Machine-learning estimates for possibly hypothetical materials.

According to ML-r2SCAN and r2SCAN+rVV10, LaKGeSe₄ (P2₁) has a static εr of 11.